These calculated values have been blurred a little, so none is exact

Ag atom at an interstitial site [+1] in garnet Y3Al5O12 was studied in approximate HSE06, where its hopping barrier for long-range diffusion (in all three dimensions) equals 0.93 eV.
The +4 state of Zr on interstitial sites in TiO2 (P42/mnm) (rutile) was studied in approximate r2SCAN (remark: In r2SCAN a form with the displaced host atom further from the guest, or the host further rearranged, lies up to 0.5 eV below the lowest compact form), where its migration enthalpy (along [0 0 1]) equals 1.35 eV.
Within approximate r2SCAN, the +1 state of K_int in AlAs (zinc-blende) is found to have a kinetic barrier to long-range diffusion (in all three dimensions) of 1.22 eV.
Within approximate r2SCAN, interstitial Fe atoms, q = +3 in HfSiO4 (I41/amd) (zircon-type, unpaired electrons: 5) is found to have a migration energy (along [0 0 1]) of 0.31 eV.
Within approximate HSE06, Zr on interstitial sites, q = 0 in C (Fd-3m) (diamond-cubic) (remark: r2SCAN's barrier changed by +0.37 eV from the smaller supercell to the larger, so it may not be converged in the cell's size) is found to have an energy barrier for diffusion (excluding formation) (in all three dimensions) of 3.64 eV.
Within approximate HSE06, the +1 state of vacancy-assisted N on P sites (with V_P) in InP (F-43m) (zinc-blende) is found to have a rate-limiting migration barrier (in all three dimensions) of 2.37 eV.
Hf_i^+2 in InGaAs2 (P-4m2) (ordered zinc-blende) was studied in approximate r2SCAN, where its rate-limiting migration barrier (within the (0 0 1) plane) equals 1.74 eV.
Within approximate HSE06, diffusing Fe interstitials with charge +1 in WSe2 (P63/mmc) (bulk 2H, unpaired electrons: 3) is found to have a migration barrier (within the (0 0 1) plane) of 0.24 eV.
La_In–V_In pair in charge state -3 in In2O3 (Ia-3) (bixbyite) was studied in approximate r2SCAN, where its migration enthalpy (in all three dimensions) equals 2.29 eV.
Within approximate r2SCAN, Ni(i) in charge state +1 in zinc-blende CdTe (unpaired electrons: 1) (remark: The search reached its limit of time before it had tried every likely hop, so a lower path is likelier than usual) is found to have an energy barrier for diffusion (excluding formation) (in all three dimensions) of 0.27 eV.
Vacancy-mediated Li diffusion in BeO (P63mc) (wurtzite, on Be's site, paired with a vacancy of Be, charge -3) was studied in approximate r2SCAN (remark: The guest and the vacancy have formal charges of one sign, so they may repel, and be kept together only by the definition), where its diffusion barrier (within the (0 0 1) plane) equals 1.99 eV.
Within approximate DFT-r2SCAN, vanadium migration by the interstitial mechanism in GaP (F-43m) (zinc-blende, charge 0, unpaired electrons: 5) is found to have a migration barrier (in all three dimensions) of 0.95 eV.
Within approximate HSE06, the Sb interstitial carrying total charge -1 in Al2O3 (θ-phase) is found to have a migration enthalpy (along [0 1 0]) of 0.26 eV.
Within approximate HSE06, Na in interstitial configuration, q = +1 in rhombohedral LiTaO3 is found to have an activation energy for migration (in all three dimensions) of 2.54 eV.
Within approximate r2SCAN, As(i)(+5) in Sc2O3 (bixbyite) (remark: r2SCAN's barrier changed by -0.57 eV from the smaller supercell to the larger, so it may not be converged in the cell's size) is found to have an energy barrier for diffusion (excluding formation) (in all three dimensions) of 1.55 eV.
The +1 state of P atom at an interstitial site in Cu2O (Pn-3m) (cuprite) was studied in approximate r2SCAN (remark: At the highest saddle the closed shell isn't the lowest electronic state), where its activation energy for migration (in all three dimensions) equals 1.62 eV.
The +5 state of interstitial As atoms in SnO2 (rutile) was studied in approximate r2SCAN, where its diffusion barrier (along [0 0 1]) equals 0.96 eV.
Within approximate r2SCAN, interstitially diffusing Ar with charge 0 in ZrSiO4 (I41/amd) (zircon-type) (remark: In r2SCAN a form with the displaced host atom further from the guest, or the host further rearranged, lies up to 0.2 eV below the lowest compact form) is found to have a long-range migration barrier (along [0 0 1]) of 0.2 eV.
Within approximate r2SCAN, He on interstitial sites in charge state 0 in ZnS (F-43m) (zinc-blende) is found to have a migration barrier (in all three dimensions) of 1.2 eV.
The +1 state of Co(i) in bulk hexagonal BN (unpaired electrons: 2) was studied in approximate r2SCAN, where its migration barrier (within the (0 0 1) plane) equals 1.34 eV.
Migration of interstitial chlorine in ZrO2 (P21/c) (monoclinic, charge +1) was studied in approximate r2SCAN (remark: The r2SCAN search in 96 sites also met a path whose top is at only about 1.2 eV), where its rate-limiting migration barrier (within the (1 0 0) plane) equals 1.4 eV.
The Au interstitial with charge +1 in InGaZnO4 (ordered crystalline) was studied in approximate r2SCAN (remark: r2SCAN's barrier changed by +0.31 eV from the smaller supercell to the larger, so it may not be converged in the cell's size), where its migration energy (along [0 1 0]) equals 1.42 eV.
In migration by the interstitial mechanism in ZnSe (F-43m) (zinc-blende, charge +3) was studied in approximate HSE06, where its hopping barrier for long-range diffusion (in all three dimensions) equals 1.72 eV.
Within approximate r2SCAN, Na(i) with charge +1 in SrTiO3 (tetragonal) is found to have a migration barrier (in all three dimensions) of 0.76 eV.
Diffusing Ca interstitials [+2] in silicon was studied in approximate r2SCAN, where its migration enthalpy (in all three dimensions) equals 1.29 eV.
Mobile interstitial Al carrying total charge +3 in bixbyite Y2O3 was studied in approximate HSE06, where its activation energy for migration (in all three dimensions) equals 1.41 eV.
Within approximate r2SCAN, the Ta interstitial [+2] in HfZrO4 (ordered ferroelectric, unpaired electrons: 1) is found to have a hopping barrier for long-range diffusion (along [0 0 1]) of 2.06 eV.
Within approximate HSE06, diffusing H interstitials [+1] in SiGe (ordered zinc-blende) is found to have a migration energy (in all three dimensions) of 0.7 eV.
Within approximate r2SCAN, migration of interstitial calcium in GaN (P63mc) (wurtzite, charge +2) is found to have a migration barrier (within the (0 0 1) plane) of 1.49 eV.
Within approximate r2SCAN, Re_Cu–V_Cu pair in fcc Cu (remark: The lowest form has the vacancy as far from the guest as the definition allows, so they may repel, and be kept together only by the definition) is found to have a migration barrier (in all three dimensions) of 1.82 eV.
Within approximate HSE06, Li interstitial [+1] in zinc-blende ZnTe is found to have a migration barrier (in all three dimensions) of 0.9 eV.
Within approximate HSE06, C_i carrying total charge +4 in La2O3 (P-3m1) (hexagonal) (remark: The lowest form's or the saddle's largest moves, in the smaller cell and then in HSE06, add up to over 0.8 Å, so HSE06's value is less sure) is found to have a migration barrier (within the (0 0 1) plane) of 1.38 eV.